A fitted model's guesses for real and hypothetical materials (not first-principles results).

crystal & space group & case & theory & result \\
\hline
Gd$_2$C$_2$O$_7$ & No. 2 & at 300 K & ML-DFT (r2SCAN) & frequency ω at which the normalized cumulative κ$_L$ reaches 90% 166 cm-1 \\
Ba2Ni3Ge12Pt9Rh5 & C2/m & - & ML-DFT (r2SCAN) & E$_{coh}$ per atom 5.21 eV/atom \\
Cu$_2$HfIn & No. 225 & - & ML-DFT (r2SCAN) & spectral reflectance R(λ) at 450 nm 41.2 % \\
Na$_3$Cr$_3$Co$_2$Ag$_4$ & No. 156 & - & ML-DFT (r2SCAN) & calculated density 5.81 g/cc \\
Ba$_5$Sr$_7$Ca & No. 164 & - & ML-DFT (r2SCAN) & imaginary dielectric function ε$_2$(633 nm) 6.8 \\
Fe$_3$Ni$_9$Pt$_2$Rh$_{10}$ & No. 3 & - & ML-DFT (r2SCAN) & magnetisation μ$_{0M}$ 0.996 T \\
Mg$_2$FeGaAl$_2$O$_8$ & No. 20 & - & ML-r2SCAN+U & formation energy per atom including spin-orbit coupling -2.77 eV/atom \\
ordered PdSe$_{0.5}$S$_{1.5}$ & No. 4 & - & ML-DFT (r2SCAN) & predicted direct gap E$_g$^dir 0.87 eV \\
Sr$_2$Yb$_4$Al$_3$Si$_6$ & No. 166 & - & ML-DFT (r2SCAN) & imaginary part of the dielectric constant due to interband transitions at 0.5 eV 32.1 \\
Ge$_3$P$_4$ & No. 215 & - & ML-DD-r2SCANH with spin-orbit coupling & minimum direct energy gap less the fundamental gap with the dielectric-dependent hybrid DD-r²SCANH 0.061 eV \\
AlSeI & No. 2 & - & ML-r2SCAN+SOC & spin splitting of the valence band 0.00 meV \\
Li$_4$MgP$_2$ & No. 21 & - & ML-r2SCAN+rVV10 & Young's modulus E 88 GPa \\